F6 Fe1 Rb3 [C2/m, #12] | ML-r²SCAN+U and HSE06 | low-frequency dielectric constant: 7
ThZr2GeO8 [Cm] | ML-r²SCAN | low-frequency dielectric constant: 25
AuF5 [C2/c] | ML-r²SCAN and r²SCAN+rVV10 | low-frequency dielectric constant: 4.5
Ag2 Cd1 P2 S6 [C2/c, #15] | ML-HSEsol | low-frequency dielectric constant: 10